Estimated by a model fitted to DFT

Calculations on V(Hf)-mediated Y(Hf) diffusion in monoclinic HfO2 (q=-5) with ML-estimated DFT-HSE06 yield a migration barrier of 2.79 eV.

Calculations on As on O's site next to Cl on O's site in monoclinic ZrO2 (P21/c) with ML-predicted DFT-HSE06 (remark: shallow levels aren't counted) yield an ε(2+/0) − Ev of 2.42 eV.